Approximate values: calculated results with some random noise added.

For reference, the approximate HSE transition level below conduction band (+4/+3) for N on O's site next to N on O's site in MgO (Fm-3m) (remark: N_O–N_O(+4) may not be converged) is 6.10 eV.
Note on the La_Hf–Si_Hf pair in HfSiO4 (I4_1/amd, tetragonal): transition level below conduction band (-2/-3) with approximate HSE is 1.59 eV.
If you need the transition level below conduction band (-1/-2) for the V_O–V_O pair in hexagonal La2O3, approximate HSE gives about 0.5 eV.
Within the approximate PBE0 approximation, the transition level below conduction band (-2/-3) for the F_O–V_O pair in Si2N2O (Cmc2_1, orthorhombic) (remark: at or just beyond a band edge in HSE06) takes the value about 0.94 eV.
As for the Sc_Hf–Y_Hf pair in o-HfO2 (Pca2_1, orthorhombic) (remark: the host may rearrange around Sc_Hf–Y_Hf(+1); a lower state of Sc_Hf–Y_Hf(+1) may be missing; the host may rearrange around Sc_Hf–Y_Hf(0)), the transition level below conduction band (+1/0) with approximate HSE comes out at about 5.35 eV.
In the case of the Mg_Ga–Si_As pair in zinc-blende GaAs, the transition level below conduction band (0/-1) from approximate HSE is 1.3 eV.
As for the F_O–Nb_Hf pair in baddeleyite-type HfO2 (remark: some electrons of F_O–Nb_Hf(-3) may be the host's own), the transition level below conduction band (0/-3) with approximate HSE comes out at about -0.10 eV.
What does approximate HSE give for the transition level below conduction band (0/-2) of the La_Hf–Sc_Hf pair in HfZrO4 (Pc, monoclinic, an ordered alloy) (remark: the host may rearrange around La_Hf–Sc_Hf(0))? about 4.24 eV.
The transition level below conduction band (+6/+4) that approximate HSE assigns to C on O's site next to La on Al's site in alpha-Al2O3 (R-3c) (remark: C_O–La_Al(+6) may not be converged; C_O–La_Al(+4) may not be converged; the host may rearrange around C_O–La_Al(+4); the host may rearrange around C_O–La_Al(+6)) is 7.0 eV.
Entry for the Al_Ga–Li_Zn pair in InGaZnO4 (P2/m, monoclinic, an ordered alloy): approximate HSE transition level below conduction band (+1/0) = 2.1 eV.
The short answer is that the approximate HSE transition level below conduction band (+1/0) for Si on C's site next to Sn on C's site in C (Fd-3m) is about 3.6 eV.
Approximate HSE predicts the transition level below conduction band (+1/0) for the Si_Ga–V_N pair in wurtzite GaN to be about 0.20 eV.
If approximate HSE is used for Ge on Si's site next to Zn on Si's site in diamond cubic Si (Fd-3m), the resulting transition level below conduction band (0/-1) is 0.39 eV.
Note that the approximate HSE transition level below conduction band (+2/+1) for a vacancy of La next to a vacancy of O in hexagonal La2O3 (P-3m1) (remark: the host may rearrange around v_La–v_O(+2); a lower state of v_La–v_O(+2) may be missing; the host may rearrange around v_La–v_O(+1)) is 4.6 eV.
Approximate HSE puts the transition level below conduction band (-1/-2) for the Mg_Al–Zn_Al pair in alpha-Al2O3 (R-3c, rhombohedral) at about 6.2 eV.
As for Mg on Hf's site next to Ta on Hf's site in monoclinic HfO2 (P21/c) (remark: the host may rearrange around Mg_Hf–Ta_Hf(+1)), the transition level below conduction band (+1/-1) with approximate HSE comes out at about 4.43 eV.
